Neither calculated nor measured, every value below is a machine-learned model's estimate of what the named method would find. Some random noise has been added.

If surrogate HSE06 is used for Cl on O's site next to interstitial Pd in Si2N2O (Cmc21), the resulting binding energy of the complex (neutral pair from neutral constituents, positive = bound) is 0.52 eV.
For the interface segregation energy (lowest-energy interface site minus semiconductor bulk site) of an interstitial Ru atom at an interface site in the niobium/germanium(111) stack (remark: an idealized interface), surrogate r²SCAN yields -3.7 eV.
We report the surrogate r²SCAN work of separation (relaxed, with the impurity staying on whichever surface gives the lower energy) for the gold(001)/TaN-ended ε-Fe2N-type ditantalum nitride (10-11) stack with 9.9e14 atoms/cm² of Al between the layers (remark: not checked against measurements) as 2.1 J m-2.
The surrogate r²SCAN result for the interface segregation energy (lowest-energy interface site minus semiconductor bulk site) of the strontium monosilicide (relaxed from COD 1538529)/SiGe(110) heterointerface hosting an interstitial C atom (remark: an idealized interface) is -1.32 eV.
